The numbers that follow are not calculations or measurements: all are machine-learned estimates of what the specified method would give. Some random noise has been added.

If ML-r2SCAN is used for Ag(001)/HfO2(210) (polar orthorhombic hafnia structure) with 0.57 ML of Cl between film and substrate (remark: not checked against measurements), the resulting work of separation (relaxed, with the impurity staying on whichever surface gives the lower energy) is 0.4 J/m².
When silicon with one Y atom in place of a host Si atom sitting right next to interstitial Ta is treated with ML-HSE06, the neutral-pair binding energy is 2.6 eV.
In this work, the total cluster binding energy for a vacancy decorated with two Sb and one Be on adjacent substitutional sites in silicon (remark: all defects neutral) at the ML-HSE06 level is about 4.90 eV.
We consider a pair of adjacent defects in Ge comprising one Bi atom in place of a host Ge atom and substitutional Li on the Ge site, for which the ML-HSE06 neutral binding energy (referenced to the two isolated neutral defects, positive if pairing is favoured) is about 1.7 eV.
Checked the ML-r2SCAN dopant segregation energy for Se on a host lattice site at the interface of Si(001) with an overlayer of ScAs (remark: an idealized interface) and got about -1.9 eV.
Based on ML-HSE06, the binding energy (energy released when two neutral defects form a neutral pair) for the W interstitial directly beside the Mo_i defect in zinc-blende BAs is estimated at 0.99 eV.
Entry for the BaSi/Ge(111) interface with Te substituting for Ge (remark: an idealized interface): ML-r2SCAN dopant segregation energy (positive if the dopant prefers the semiconductor interior to every interface site) = -3.8 eV.
For reference, the ML-r2SCAN bulk-to-interface transfer energy (dopant energy at the best interface site minus that in the semiconductor) for an interstitial Ni atom at the interface of Si(110) with an overlayer of TiN (rock salt) (remark: an idealized interface) is about -1.9 eV.
Modelling CuAu(101) bonded to rock salt-type TaN(110) with Cl at a coverage of 0.58 ML in between (remark: this method has passed no lab check, and failed one on pairs that react) with ML-r2SCAN+rVV10, one finds that the relaxed adhesion energy (work per area to split the interface, minimized over which surface keeps the impurity) is 0.9 J/m2.
If you need the pair binding energy for interstitial Hf adjacent to Ca at a site normally held by B in BAs (F-43m) (remark: all defects neutral), ML-HSE06 gives 3.1 eV.
The entry for Er5Si3 (Mn5Si3 type) on Si(111) with a single Ru interstitial at the interface (remark: an idealized interface) records the ML-r2SCAN segregation energy per dopant atom as about -2.4 eV.
Turning to the Ni(111)/Hf-ended SrHfO3(010) (orthorhombic perovskite structure) interface with N at 0.40 monolayer coverage (remark: not checked against measurements), the ML-r2SCAN relaxed work of separation amounts to 1.0 J/m².
